| formula | space group | functional | E_form [eV/atom] |
|---|---|---|---|
| Pd3Bi2Se2 | C2/m | ML-r2SCAN+rVV10 | -0.3 |
| Bi7Mo14Ni24Sn | P321 | ML-r2SCAN | 0.0 |
| O6SnV2 | Pbca | ML-r2SCAN+rVV10 | -2.4 |
| Cl2S2Te | P-3m1 | ML-r2SCAN | -0.2 |
| SbSc2Sn | Cmcm | ML-PBEsol | -0.8 |
| Cl6GeInTl | P312 | ML-r2SCAN+rVV10 | -1.2 |
| In3S4 | Fdd2 | ML-r2SCAN+rVV10 | -0.7 |
| Cr4SSc2 | C2/m | ML-r2SCAN | -0.4 |
| Al2BaN2 | R-3m | ML-r2SCAN+rVV10 | -0.9 |
| ClF2RbSn | Pnma | ML-r2SCAN+rVV10 | -2.4 |
| FeIn4O10Sn | Cmme | ML-r2SCAN | -1.7 |
| Bi12InO48Sc11 | C2 | ML-r2SCAN | -2.1 |
| L21 AgAuZn2 | - | ML-r2SCAN | -0.1 |
| AgBiIn | P-1 | ML-r2SCAN+rVV10 | 0.1 |
| ErY2Zn9 | P4/mmm | ML-r2SCAN | -0.3 |
| Bi12Cl12Y | P1 | ML-r2SCAN+rVV10 | -1.0 |